Estimated by a model fitted to DFT

monoclinic HfO2 in P21/c, nearest-neighbour configuration of an interstitial Li atom and H at an interstitial site by estimated HSE06 → energy gain upon H_i(-1) + Li_i(+1) → H_i–Li_i(0) 0.6 eV
zinc-blende InP in F-43m, substitutional La on the In site with the Cr interstitial as its nearest neighbour by ML-estimated HSE06 → stabilization energy of the pair in La_In(0) + Cr_i(0) → La_In–Cr_i(0) 0.16 eV
Al2O3, Sn in interstitial configuration in the +2 charge state, corundum by ML-r2SCAN → energy barrier for diffusion (excluding formation) 2.51 eV
zinc-blende GaAs, nearest-neighbor pair of a Ti_Ga substitution and substitutional In on the Ga sublattice by estimated HSE06 (remark: shallow levels aren't counted) → ε(+1/0) measured down from the conduction band edge 0.67 eV
wurtzite ZnO, H_i defect paired with As substituting for O at nearest-neighbour distance by ML-HSE06 → association energy for As_O(0) + H_i(+1) → As_O–H_i(+1) 0.38 eV
Hf0.5Zr0.5O2 in hafnia's polar orthorhombic form, with Hf and Zr in alternate (001) planes, Li_Hf substitution beside substitutional aluminum on the hafnium sublattice by estimated HSE06 → charge-neutral pair binding energy 1.44 eV
zircon-type HfSiO4, As-on-Hf substitution with one S atom in place of a host O atom as its nearest neighbour by ML-HSE06 → binding energy (positive if they attract) (As_Hf(+1) + S_O(+4) → As_Hf–S_O(+5)) -0.34 eV
alpha-quartz SiO2, nearest-neighbour pair of substitutional N on the O site and Se substituting for O by ML-estimated HSE06 → Fermi-level-dependent binding energy at mid-gap 0.22 eV
α-quartz germanium(IV) oxide, vanadium interstitial adjacent to N on the O site by ML-HSE06 → binding energy (positive if they attract) (N_O(0) + vanadium_i(+1) → N_O–vanadium_i(+1)) 2.25 eV
InGaZnO4 in P2/m, Zn substituting for Ga with one Ta atom in place of a host Zn atom as its nearest neighbour, an ordered alloy by ML-predicted HSE06 → binding energy of the +1 complex 0.79 eV
β-Ga2O3, In_Ga-Sb_Ga pair by ML-HSE06 (remark: shallow levels aren't counted) → CBM-referenced depth of ε(+2/0) 0.81 eV
wurtzite GaN, 1NN complex of the Ta_Ga substitutional defect with B occupying one Ga site by surrogate HSE06 → binding energy (positive if they attract) (B_Ga(0) + Ta_Ga(+1) → B_Ga–Ta_Ga(+1)) 0.27 eV
monoclinic ZrO2, complex of Si in place of one Zr atom and an extra, interstitial C atom by ML-HSE06 → binding energy, neutral complex from neutral partners 1.95 eV
bromellite (BeO), complex of a potassium atom at an interstitial site and a Li_i interstitial by estimated HSE06 (remark: shallow levels aren't counted) → thermodynamic 0/-2 level above the valence band 9.4 eV
wurtzite AlN in P63mc, Hf on Al's site next to Sb on Al's site by ML-HSE06 → binding energy (positive if they attract) (Hf_Al(+1) + Sb_Al(0) → Hf_Al–Sb_Al(+1)) 0.52 eV
zinc-blende CdTe, interstitial Ti in charge state +4 by ML-estimated r2SCAN → hopping barrier for long-range diffusion 1.39 eV